A fitted model's guesses for possibly hypothetical materials:

amorphous As45S35Te20
functional: ML-r²SCAN
remark: a learned potential made the glass
dielectric constant κ (static): 14.0

ordered CdSiAs0.5P1.5 (C2, No. 5), carbon on the silicon site
functional: ML-HSE06
remark: further charges may be stable
(1+/0) donor level above the valence band: 0.01 eV

La7Y8TmMg8O32 (P1)
functional: ML-r²SCAN
average linear thermal expansion coefficient at 300 K: 9.2 ppm/°C

Rh(111) on a ZnTiO3(10−14) substrate
functional: ML-r2SCAN+rVV10 with HSE06 band edges
n-type barrier height: 1.75 eV

Zn6Si5As12 (I-43m)
functional: ML-HSE06
predicted bandgap: 1.25 eV

LaCoGe (P213, No. 198), (201) facet
functional: an ML model of the study of adsorption in HSE06+D4 (starting from r2SCAN's structures)
nitrogen adsorption energy E_ads at the HSE06-D4 level: -1.25 eV

CaTiN2 (Pmmn, No. 59), aluminum on the calcium site
functional: ML-r2SCAN with HSE06 band edges
remark: further charges may be stable
(1+/0) donor level above the valence band: 1.93 eV

Sr2SnSe4 (Ama2, No. 40), (100) facet
functional: ML-r2SCAN+rVV10
γ_surf: 0.53 J/m2

P4/mmm MnPt(101) on Cmcm ScSi(001), fit 4
functional: ML-r2SCAN+rVV10
remark: this method failed a lab check
work of separation: 2.92 J/m2

a-In0.8Ti0.2O1.6/Si interface
functional: ML-r2SCAN with hybrid band edges
remark: a learned potential made the glass; this method failed a lab check
conduction-band edge of In0.8Ti0.2O1.6 above that of Si: -0.98 eV

Cs2TlGdF6 (R-3, No. 148)
functional: ML-HSE06
predicted bandgap: 5.86 eV

Rh (Fm-3m, No. 225), dilute-limit Ti incorporation
functional: ML-r²SCAN
heat of solution with respect to the pure elemental solute: -2.68 eV